Estimated by a model fitted to DFT

Formula	Theory	Remark	Work of separation [J m⁻²]
TiGe2(001) on a Ru(10-11) substrate	ML-r²SCAN+rVV10	-	4.8
F-43m BeSe(110) on I4/mmm Ba4As2O(101)	ML-r²SCAN+rVV10	-	0.7
NbB(001) on a rhombohedral LaAlO3(10-14) substrate	ML-r²SCAN+rVV10	this method failed a lab check: work of separation	1.6
YbIn(100) on a Ni3S2(10-11) substrate	ML-r²SCAN+rVV10	-	2.2
PdHg(110) on a Gd2BiO2(101) substrate	ML-r²SCAN+rVV10	-	1.1
LaRu2(110) on a MoP(10-11) substrate	ML-r²SCAN+rVV10	-	3.8
P63/mmc Hf(0001) on Pm-3m CsCl(100)	ML-r²SCAN+rVV10	this method failed a lab check: work of separation	0.9
HfB12(110) on a TaP(103) substrate	ML-r²SCAN+rVV10	-	3.1
α-W(110) on an AgAlTe2(110) substrate	ML-r²SCAN+rVV10	this method failed a lab check: work of separation	2
Ir(100) on a BeS(100) substrate	ML-r²SCAN+rVV10	this method failed a lab check: work of separation	2.1
YMg(110) on a NbIr(100) substrate	ML-r²SCAN+rVV10	-	4
Cmcm InVO4(010) on P63/mmc InGaO3(0001)	ML-r²SCAN+rVV10	-	1.8
TiSi2(001) (Fddd) on an YSF(0001) substrate	ML-r²SCAN+rVV10	this method failed a lab check: work of separation	0.9
P63/mmc Nb2GaC(0001) on Pm-3n V3Ge(110)	ML-r²SCAN+rVV10	-	4.6
NiSi(001) on a KErS2(10-14) substrate	ML-r²SCAN+rVV10	this method failed a lab check: work of separation	1
IrO2(100) on an Ag3Sn(021) substrate	ML-r²SCAN+rVV10	-	1.9
V6Si5(010) on a NiAs(10-10) substrate	ML-r²SCAN+rVV10	-	2.7
PtIn2(110) on a ZnTe(110) substrate	ML-r²SCAN+rVV10	this method failed a lab check: work of separation	0.9
Zr2Si(211) on a V(100) substrate	ML-r²SCAN+rVV10	-	3.8
LuMg(110) on a BaSiF6(11-20) substrate	ML-r²SCAN+rVV10	this method failed a lab check: work of separation	0.7
ZrH2(112) on a Si2CN4(100) substrate	ML-r²SCAN+rVV10	this method failed a lab check: work of separation	2
P21212 Pd7Se4(010) on P-6m2 WC(10-10)	ML-r²SCAN+rVV10	-	2.5
RuB2(100) on a Pd(100) substrate	ML-r²SCAN+rVV10	-	4.3
YbPd(110) on a RbErO2(0001) substrate	ML-r²SCAN+rVV10	this method failed a lab check: work of separation	0.3
VN(100) on a CuTe(001) substrate	ML-r²SCAN+rVV10	-	0.6
I4/mcm Ta2Ni(110) on P4/mmm NbIr(101)	ML-r²SCAN+rVV10	-	5.1
Re(0001) on a HoMg(110) substrate	ML-r²SCAN+rVV10	-	3.4
Ti(10-10) on a ZrAl3(001) substrate	ML-r²SCAN+rVV10	-	4
Fm-3m Li2Se(110) on P4/mmm K2PtCl4(201)	ML-r²SCAN+rVV10	-	0.2
Sb(0001) on an Y3TaO7(110) substrate	ML-r²SCAN+rVV10	this method failed a lab check: work of separation	0.4
ScAlN2(110) [wurtzite (10-10)] on an AgI(100) substrate	ML-r²SCAN+rVV10	-	0.8
Ti2Se(010) on a TbPO4(100) substrate	ML-r²SCAN+rVV10	this method failed a lab check: work of separation	1.5